Surrogate-model predictions

estimated HSE06 run on monoclinic HfO2 (space group P21/c), nearest-neighbour configuration of substitutional Ni on the Hf site and As at a site normally held by O (remark: shallow levels aren't counted) finished: ε(-1/-3) referenced to the valence band edge = 3.27 eV
ML-predicted HSE06 run on β-Si3N4, one Ca atom in place of a host Si atom and one In atom in place of a host Si atom side by side finished: binding energy (positive if they attract) (Ca_Si(-2) + In_Si(-1) → Ca_Si–In_Si(-3)) = -1.21 eV